Estimates, from a fitted model

# ML-estimated band gap E_g [eV]; ML-estimated rigidity modulus [GPa]; ML-estimated Young's modulus E [GPa]
Cs1.7Rb0.3NaAsO4 = 4.93, 16.7, 42.1
Hf0.03Zr0.97O3 (hafnium zirconium oxide) (space group P21/m) = 4.58, 64, 163
KGa(GeSe3)2 = 2.33, 13.3, 35.0
Tm1.9Er0.1ZnS4 = 2.89, 30.4, 80
Zn0.5Cd1.5SbN3 = 1.22, 49.4, 128
Cs3Bi1.16Sb0.84Br9 = 2.40, 7.3, 18.5
NaSmO0.2S1.8 = 3.36, 29.4, 73
Ta4Ag2S4O19 = 3.65, 32.6, 83